Surrogate-model predictions

With estimated HSE06, we obtain for the Mn–B complex (Mn_i–B_Ga) in zinc-blende GaAs a pairing energy (energy released on pairing) for neutral defects of 0.21 eV.
Calculations on Nb on Ce's site next to Te on O's site in ceria (CeO2) (Fm-3m) with ML-predicted HSE06 yield a pairing energy (energy released on pairing) for Nb_Ce^{+} + Te_O^{6+} ⇌ (Nb_Ce-Te_O)^{7+} of 0.38 eV.
With estimated HSE06, we obtain for the O–Li complex (O_i–Li_i) in ZrHfO4 (No. 7) (an ordered alloy) a pairing energy (energy released on pairing) for Li_i^{+} + O_i^{0} ⇌ (Li_i-O_i)^{+} of 0.16 eV.
With ML-HSE06, we obtain for the Cu–Sn complex (Cu_i–Sn_Mg) in MgO (No. 225) a pairing energy (energy released on pairing) for Sn_Mg^{0} + Cu_i^{-} ⇌ (Sn_Mg-Cu_i)^{-} of 1.03 eV.
With estimated HSE06, we obtain for Se on N's site next to interstitial Be in wurtzite GaN (P63mc) a pairing energy (energy released on pairing) for EF at midgap of -1.03 eV.
Calculations on the Na–Mg complex (Na_i–Mg_Si) in zircon-type HfSiO4 with ML-HSE06 yield a pairing energy (energy released on pairing) for Mg_Si^{-} + Na_i^{+} ⇌ (Mg_Si-Na_i)^{0} of 0.9 eV.
With estimated HSE06, we obtain for the Fe–F complex (Fe_Al–F_O) in θ-Al2O3 a pairing energy (energy released on pairing) for F_O^{+} + Fe_Al^{0} ⇌ (F_O-Fe_Al)^{+} of 0.1 eV.
With ML-HSE06, we obtain for the O–K complex (O_i–K_i) in 4H-SiC (No. 186) a pairing energy (energy released on pairing) for K_i^{+} + O_i^{2-} ⇌ (K_i-O_i)^{-} of 1.49 eV.
Calculations on Zn on Si's site next to interstitial Na in α-quartz SiO2 (P3221) with ML-estimated HSE06 yield a pairing energy (energy released on pairing) for Zn_Si^{0} + Na_i^{+} ⇌ (Zn_Si-Na_i)^{+} of 0.67 eV.
With ML-HSE06, we obtain for F on O's site next to Fe on Al's site in rhombohedral LaAlO3 (R-3c) a pairing energy (energy released on pairing) for EF at the CBM of 0.43 eV.
With ML-HSE06, we obtain for the P–B complex (P_B–B_N) in h-BN (No. 194) a pairing energy (energy released on pairing) for EF at the CBM of 2.07 eV.
Calculations on P on N's site next to Te on N's site in wurtzite AlN (P63mc) with ML-predicted HSE06 yield a pairing energy (energy released on pairing) for neutral defects of 0.23 eV.
Calculations on the F–P complex (F_i–P_C) in diamond (C) with ML-predicted HSE06 yield a pairing energy (energy released on pairing) for P_C^{+} + F_i^{-} ⇌ (P_C-F_i)^{0} of 0.97 eV.
Calculations on interstitial H next to interstitial H in bixbyite In2O3 (Ia-3) with ML-HSE06 yield a pairing energy (energy released on pairing) for H_i^{+} + H_i^{+} ⇌ (H_i-H_i)^{2+} of -0.28 eV.
Calculations on As on O's site next to Re on Hf's site in monoclinic HfO2 (P21/c) with surrogate HSE06 yield a pairing energy (energy released on pairing) for As_O^{0} + Re_Hf^{2+} ⇌ (As_O-Re_Hf)^{2+} of 1.59 eV.
With estimated HSE06, we obtain for P on O's site next to Te on O's site in monoclinic ZrO2 (P21/c) a pairing energy (energy released on pairing) for P_O^{3+} + Te_O^{0} ⇌ (P_O-Te_O)^{3+} of 1.78 eV.